These calculated values have been blurred a little, so none is exact

β-Si3N4, nearest-neighbour pair of the N monovacancy and the C-on-Si substitution by approximate HSE06 (remark: C_Si–v_N can rearrange into a lower defect) -> pair binding energy at total charge -2 2.01 eV
wurtzite ZnO, complex of a vacancy on the Zn sublattice and the V_O defect at nearest-neighbour separation by approximate HSE06 -> binding energy for v_O(+2) + v_Zn(-1) → v_O–v_Zn(+1) 2.1 eV
4H-SiC (space group P63mc), B at a site normally held by Si immediately neighbouring substitutional Be on the Si site by approximate HSE06 -> -1/-2 ionization level above the VBM 1.17 eV
LaAlO3, interstitial Hf atoms carrying total charge +4, rhombohedral by approximate r2SCAN (remark: In r2SCAN a form with the displaced host atom further from the guest, or the host further rearranged, lies up to 0.5 eV below the lowest compact form) -> migration enthalpy (in all three dimensions) 3.2 eV
wurtzite AlN, first-neighbour pair formed by substitutional S on the N site and the Li-on-Al substitution by approximate HSE06 -> binding energy (positive if they attract) (Li_Al(0) + S_N(+1) → Li_Al–S_N(+1)) 1.43 eV
Si-I, Cu_i defect with substitutional Ga on the Si site as its nearest neighbour by approximate HSE06 -> binding energy of the 0 complex 0.39 eV
monoclinic ZrO2, F_i-F_i pair by approximate HSE06 (remark: the host may rearrange around F_i–F_i(0)) -> thermodynamic charge transition level (0/-2) from the valence band 2.16 eV
monoclinic HfO2, complex of the Ca_Hf substitutional defect and one Ba atom in place of a host Hf atom at nearest-neighbour separation by approximate HSE06 (remark: the host may rearrange around Ba_Hf–Ca_Hf(-2); the host may rearrange around Ba_Hf(0)) -> stabilization energy of the pair in Ba_Hf(0) + Ca_Hf(-2) → Ba_Hf–Ca_Hf(-2) 0.85 eV
ZrN, vacancy-mediated Pt_Zr (V_Zr partner), rock-salt by approximate r2SCAN -> migration barrier (in all three dimensions) 3.38 eV
C (space group Fd-3m), substitutional Sn on the C site adjacent to a single Si atom replacing C by approximate HSE06 -> binding energy at E_F = mid-gap -3.82 eV
wurtzite GaN (space group P63mc), Zn on the Ga sublattice directly beside an empty Ga lattice site by approximate HSE06 (remark: Zn_Ga–v_Ga(0) can rearrange into a lower defect; the host may rearrange around Zn_Ga–v_Ga(0); Zn_Ga–v_Ga can rearrange into a lower defect) -> binding energy (positive if they attract) (Zn_Ga(-1) + v_Ga(+1) → Zn_Ga–v_Ga(0)) 0.5 eV
HfZrO4 (space group Pc), Sc at a site normally held by Hf immediately neighbouring substitutional N on the O site, an ordered alloy by approximate HSE06 (remark: the host may rearrange around N_O–Sc_Hf(+4)) -> transition level above valence band (+4/+3) 1.12 eV
rutile GeO2, interstitial H next to interstitial H by approximate HSE06 -> energy gain upon H_i(+1) + H_i(+1) → H_i–H_i(+2) -0.31 eV
α-Al2O3, Ge on the Al sublattice directly beside a single Ge atom replacing Al by approximate HSE06 (remark: some electrons of Ge_Al–Ge_Al(-4) may be the host's own) -> E(-2/-4) − E_VBM 7.55 eV
Ge (space group Fd-3m), migration of interstitial gold, diamond-cubic, charge +1 by approximate r2SCAN -> kinetic barrier to long-range diffusion (in all three dimensions) 0.16 eV
cubic BN, substitutional Si on the B site immediately neighbouring one H atom in an interstitial position by approximate HSE06 -> binding energy with pair and constituents neutral 4.4 eV
cubic GaP, empty P lattice site next to Cd occupying one Ga site by approximate HSE06 (remark: v_P can rearrange into a lower defect) -> association energy for Cd_Ga(-1) + v_P(0) → Cd_Ga–v_P(-1) 1.22 eV
β-Ga2O3, 1NN complex of the Ga monovacancy with Sn on the Ga sublattice by approximate HSE06 (remark: Sn_Ga–v_Ga can rearrange into a lower defect; v_Ga can rearrange into a lower defect) -> fixed-charge binding energy (q = -2) 1.49 eV
InP (space group F-43m), interstitial Sn atom with charge 0, zinc-blende by approximate r2SCAN -> energy barrier for diffusion (excluding formation) (in all three dimensions) 0.82 eV
cubic Sc2O3, Zr on Sc's site next to interstitial H by approximate HSE06 -> binding energy of the pair in charge state -2 0.12 eV
ZrSiO4, -1 state of vacancy-mediated N_O (V_O partner), zircon-type by approximate r2SCAN (remark: At the highest saddle the closed shell isn't the lowest electronic state) -> migration barrier (in all three dimensions) 4.44 eV
zinc-blende SiGe, single Si vacancy immediately neighbouring the B_Ge substitutional defect, an ordered alloy by approximate HSE06 -> distance of the -1/-2 level below the conduction band 0.33 eV
orthorhombic Si2N2O, complex of a vacant oxygen site and a H_i interstitial by approximate HSE06 (remark: the host may rearrange around v_O–H_i(-3); at or just beyond a band edge in HSE06) -> location of ε(-2/-3) above the valence band edge 7.37 eV
TiO2, Si_Ti bound to a nearest-neighbour Ti vacancy with charge -4, rutile by approximate HSE06 -> migration barrier (in all three dimensions) 1.58 eV
bixbyite In2O3 (space group Ia-3), complex of Al on the In site and Al replacing an In atom by approximate HSE06 -> pair binding energy for a Fermi level at the conduction band's bottom -0.39 eV
CaF2 (space group Fm-3m), interstitial H next to interstitial H by approximate HSE06 -> reaction energy gain for H_i(+1) + H_i(+1) → H_i–H_i(+2) -0.57 eV
ZB GaAs, single C atom replacing As adjacent to C at a site normally held by As by approximate HSE06 -> charge-neutral pair binding energy 0.29 eV
rutile SnO2, F_O substitutional defect immediately neighbouring substitutional N on the O site by approximate HSE06 (remark: F_O–N_O(+6) can rearrange into a lower defect; F_O–N_O(+6) may not be converged; F_O–N_O(+5) may not be converged; the host may rearrange around F_O–N_O(+5); the host may rearrange around F_O–N_O(+6)) -> transition level above valence band (+6/+5) 0.33 eV